Surrogate-model predictions

α-Al2O3, nearest-neighbor pair of a Fe_i interstitial and an Y atom occupying an Al site
functional: ML-estimated HSE06
binding energy (positive if they attract) (Y_Al(0) + Fe_i(+2) → Y_Al–Fe_i(+2)): 0.32 eV

4H-SiC, complex of a vanadium dopant on a C site and the Si vacancy
functional: estimated DFT-HSE06
remark: shallow levels aren't counted
(+2/+1) double donor level above the valence band: 0.2 eV

o-HfO2 (Pca21), Mn at a site normally held by Hf adjacent to the H_i defect
functional: surrogate HSE06
neutral binding energy: 3.88 eV